Estimates for ideal, clean interfaces

estimated r²SCAN+rVV10 run on Sb(0001) on NaTaO3(010) (orthorhombic perovskite structure) (remark: this method failed a lab check: a work of adhesion's change between two substrates) finished: W_sep = 0.31 J m-2
estimated r²SCAN+rVV10 run on Pm-3m SrTl(110)/P4/mmm Ba₂Nb₅O₉(001) interface finished: W_sep = 1.13 J m-2
estimated r²SCAN+rVV10 run on I4/mmm Rb₂HgO₂(001)/P-4m2 AlInAs₂(100) [zincblende (110)] interface finished: W_sep = 0.27 J m-2
estimated r²SCAN+rVV10 run on Pm-3m HoTl(110)/I4/mmm Sr₃Ti₂O₇(001) interface (remark: this method failed a lab check: work of separation) finished: W_sep = 1.28 J m-2